Rough figures, taken from calculations and perturbed at random

According to approximate HSE06, the B_Al-Mg_Al complex in wurtzite AlN (P63mc) has a complex binding energy with E_F at the valence band's top of 0.2 eV.

According to approximate HSE06, the N_O-Sc_Hf pair in monoclinic HfO2 (P21/c) has a binding energy (positive if they attract) (N_O(-1) + Sc_Hf(-1) → N_O–Sc_Hf(-2)) of -0.61 eV.

According to approximate HSE06, the 1NN complex of the F_O substitutional defect with a vacant O site in ZrSiO4 (I41/amd) has a depth of the +3/+1 level below the CBM of 3.06 eV.

At the approximate HSE06 level, an interstitial H atom immediately neighbouring the Si monovacancy in HfSiO4 (I41/amd) (remark: v_Si(-4) may not be converged; v_Si can rearrange into a lower defect) shows a complex binding energy for total charge -3 of 4.17 eV.

According to approximate r2SCAN, Ni migration by the interstitial mechanism in Si2N2O (Cmc21) (orthorhombic, charge +1, unpaired electrons: 1) has a migration barrier (along [0 0 1]) of 0.5 eV.

According to approximate HSE06, vacancy-assisted Ge on Ga sites (with V_Ga) [-2] in Ga2O3 (β-phase) has an activation energy for migration (along [0 1 0]) of 3 eV.

At the approximate HSE06 level, a Ga atom occupying a Zr site paired with Nb replacing a Zr atom in m-ZrO2 shows a binding energy of the pair in charge state -2 of 0.29 eV.

At the approximate HSE06 level, the first-neighbour pair formed by a single Cl atom replacing O and one Hf atom in place of a host Al atom in α-Al2O3 (remark: the host may rearrange around Cl_O–Hf_Al(-2); the host may rearrange around Cl_O–Hf_Al(-3); some electrons of Cl_O–Hf_Al(-3) may be the host's own; a lower state of Cl_O–Hf_Al(-3) may be missing) shows a (-2/-3) level measured from the valence band maximum of 8.06 eV.

At the approximate r2SCAN level, interstitial nickel diffusion in MoS2 (P63/mmc) (bulk 2H, charge 0) shows a rate-limiting migration barrier (within the (0 0 1) plane) of 1.18 eV.

At the approximate HSE06 level, Ga on In's site next to a vacancy of In in c-In2O3 shows a Fermi-level-dependent binding energy at the conduction band's bottom of -0.16 eV.

According to approximate HSE06, an O interstitial beside an O atom at an interstitial site in beta-Si3N4 (remark: O_i–O_i can rearrange into a lower defect) has a neutral binding energy of 0.71 eV.

According to approximate HSE06, interstitial Ga carrying total charge +1 in BAs (F-43m) (zinc-blende) (remark: r2SCAN's barrier changed by -0.38 eV from the smaller supercell to the larger, so it may not be converged in the cell's size; In r2SCAN a form with the displaced host atom further from the guest, or the host further rearranged, lies up to 0.8 eV below the lowest compact form; The lowest form's or the saddle's largest moves, in the smaller cell and then in HSE06, add up to over 0.8 Å, so HSE06's value is less sure) has an energy barrier for diffusion (excluding formation) (in all three dimensions) of 1.34 eV.

According to approximate HSE06, B on Si's site next to interstitial Ni in diamond cubic Si has a neutral binding energy of 0.89 eV.

According to approximate HSE06, the Se_P-Si_In complex in zinc-blende InP has a neutral complex dissociation energy of -0.62 eV.

According to approximate HSE06, N migration by the vacancy mechanism in SiC (F-43m) (3C, on C's site, paired with a vacancy of C, charge +1) has an energy barrier for diffusion (excluding formation) (in all three dimensions) of 3.86 eV.

At the approximate HSE06 level, Si in place of one Hf atom next to substitutional Si on the Hf sublattice in Hf0.5Zr0.5O2 in hafnia's polar orthorhombic form, with Hf and Zr in alternate (001) planes (remark: some electrons of Si_Hf–Si_Hf(-2) may be the host's own) shows a charge-conserving binding energy for Si_Hf(-1) + Si_Hf(-1) → Si_Hf–Si_Hf(-2) of 1 eV.